Output of a DFT surrogate.

We ran ML-r2SCAN on monoclinic LaNbO4 [#13] (T/K = 300) and found that its lattice thermal conductivity (c) is 6 W/(m K).
When triclinic CoO3Y [#2] is calculated with ML-r²SCAN shifted to the HSE06 gap, the estimated onset above band gap is 0.11 eV.
We ran ML-r2SCAN on AgMg2AlS4 [P32] and found that its ionic permittivity is 2.6.
We ran ML-r2SCAN on rhombohedral GePd8Te2 [#161] (remark: probably metallic, and in good metals electrons carry most of the heat) and found that its minimum lattice thermal conductivity is 0.59 W/(m K).
We ran ML-r²SCAN shifted to the HSE06 gap+SOC on rhombohedral LaSe3Y [#160] and found that its onset of direct absorption at 10 per μm is 3.0 eV.
When monoclinic CoGaO8P2 [#11] is calculated with ML-r²SCAN+U, the log moment slope with log volume is 0.0.
When Ca7As3P5Pd5Ru6 [P-6m2] is calculated with ML-r2SCAN, the reflectance (dip in reflectance) is 42 %.
When monoclinic C11H12N2O [#4] is calculated with ML-r2SCAN, the r2SCAN gap without the coupling is 3.8 eV.
We ran ML-r2SCAN on monoclinic Al2GeY [#12] and found that its interband ε2 (3 eV) is 21.
When orthorhombic Ag5AuIn2 [#55] is calculated with ML-r2SCAN, the absorption of a small sphere in water (700 to 1350 nm) is 1.9 μm²/μm³.
We ran ML-r2SCAN on rhombohedral Hf3Lu4O12 [#148] and found that its elastic constant (C13) is 114 GPa.
We ran ML-r2SCAN on trigonal CoGe2Zr [#162] and found that its largest atomic moment is 0.7 μB.
We ran ML-r2SCAN on orthorhombic Ba6Ca7F26 [#71] and found that its gap slope with pressure is 65 meV/GPa.
We ran ML-r²SCAN+U on tetragonal AlCrFeO4 [#91] and found that its electron density of states mass is 8 m_e.
When triclinic GeN8Ni8O48Pb7 [#1] is calculated with ML-HSE06, the lead of parallel spins over the best other order is -4 meV per magnetic atom.
When triclinic F15Ga9In6O17Pd [#2] is calculated with ML-r²SCAN+SOC, the valence spin splitting is 0.0 meV.
When CaAlS2 [P4/mmm] is calculated with ML-r2SCAN, the universal anisotropy index is 0.7.
We ran ML-r2SCAN on monoclinic As3Ti8 [#12] and found that its resistivity times mean free path is 29 ×10⁻¹⁶ Ω m².
We ran ML-r2SCAN on monoclinic NaSe8Ti5 [#12] and found that its states at Fermi level is 0.34 per eV per atom.
We ran ML-r²SCAN+SOC on monoclinic C7H13Cl3HgO2 [#9] and found that its r2SCAN gap with the coupling is 3.7 eV.
We ran ML-r2SCAN on tetragonal Ga2NbPd9 [#123] and found that its interband ε2 (5 eV) is 6.3.
When orthorhombic AlBa2LuSe5 [#36] is calculated with ML-r2SCAN, the cohesive energy is 4.7 eV/atom.
We ran ML-r2SCAN on rhombohedral Fe12Ir3RuTa16 [#148] and found that its permittivity at 633 nm (ε1) is 4.
When rhombohedral Ba3Ce3MgTe8 [#166] is calculated with ML-r²SCAN+rVV10, the absorption of a small sphere in water (400 to 700 nm) is 3.3 μm²/μm³.